Q: What does ML-DFT (r2SCAN) give for neutral V_P in monoclinic NiMg3Si4P8 [C2] (P-rich limit)?
A: The formation enthalpy is 2.38 eV.

Task: estimate the ML-DFT (r2SCAN) result for the (100) surface plane of orthorhombic zinc copper oxide ZnCu2O3 [Pmmn].
Answer: specific surface energy 0.89 J/m²

Q: What does ML-DFT (r2SCAN) give for CaAu5 on AlGaAs2(110)?
A: The specific interfacial energy is 0.30 J/m².

Q: What does ML-DFT (r2SCAN) give for orthorhombic YCaSiO3N [Pnma] (remark: without LO-TO splitting)?
A: The highest phonon wavenumber at q = 0 (without LO–TO splitting) is 1002 1/cm.

Task: estimate the ML-DFT (r2SCAN) result for tetragonal scandium magnesium rhodium germanide Sc2MgRh4Ge3 [P4/mmm].
Answer: Drude plasma frequency 3.78 eV

Task: estimate the ML-hybrid DFT (HSE06) result for N on Ge's site in GeO2 [Pca21] (remark: further charges may be stable).
Answer: trap level Et − Ev (+/0) 2.21 eV

Q: What does ML-r2SCAN+rVV10 with HSE06 band edges give for SrF2(111) [Fm-3m]/CdZnTe2(100) [P-4m2] [zincblende (110)]?
A: The band offset VBM(SrF2) − VBM(CdZnTe2) is -4.84 eV.

Task: estimate the ML-DFT (r2SCAN) result for monoclinic Mg-In-Bi compound MgIn3Bi [P21/c].
Answer: estimated energy band gap 0.00 eV

Task: estimate the ML-hybrid DFT (HSE06) result for trigonal barium calcium fluoride BaCa2F6 [P-3m1].
Answer: estimated energy band gap 8.93 eV

Task: estimate the ML-DFT (r2SCAN) result for a dilute Sc solute in cubic gold [P4132].
Answer: solution enthalpy referenced to the pure solute element -2.47 eV

Q: What does ML-DFT (r2SCAN) give for melt-quenched amorphous HfO2–Al2O3–Nb2O5 (79.5 mol% HfO2, 12 mol% Al2O3, 8.4 mol% Nb2O5) (remark: a learned potential made the glass)?
A: The static dielectric constant ε0 is 18.0.

Task: estimate the ML-DFT (r2SCAN) result for PtAl on amorphous Al2O3 (remark: a learned potential made the glass; this method failed a lab check).
Answer: EWF 4.29 eV

Q: What does ML-hybrid DFT (HSE06) give for the (100) surface plane of monoclinic strontium bismuth oxide SrBi2O4 [C2/m] (from the bulk band edges)?
A: The valence band maximum below the vacuum level is 5.23 eV.

Q: What does ML-DFT (r2SCAN) give for rhombohedral ordered Mg0.75Cd0.25Fe2 [R3m]?
A: The estimated energy band gap is 0.00 eV.

Q: What does ML-r2SCAN+rVV10 give for the (010) surface of PbHfO4 [P2/c]?
A: The valence band maximum below the vacuum level is 7.32 eV.

Task: estimate the ML-HSE06+SOC result for Zn0.25Mg0.75S0.4375Te0.5625/Hg0.1875Mg0.8125S0.0625Se0.9375 on Hg0.625Mg0.375Se(110) (remark: this method failed a lab check).
Answer: band offset VBM(Zn0.25Mg0.75S0.4375Te0.5625) − VBM(Hg0.1875Mg0.8125S0.0625Se0.9375) 0.55 eV